Estimated by a model fitted to DFT

According to ML-estimated HSE06 hybrid DFT, the Sc-Se pair (Sc(Al)–Se(O)) in theta-Al2O3 has a binding energy (positive if they attract) (between neutral defects) of 0.06 eV.